Q: What does ML-r²SCAN give for ordered Zr₀.₇₅Ti₀.₂₅Bi (P4/mmm)?
A: The bulk modulus is 87 GPa.

Q: What does ML-r²SCAN give for SrWN₃ (C2/m)?
A: The bulk modulus is 111 GPa.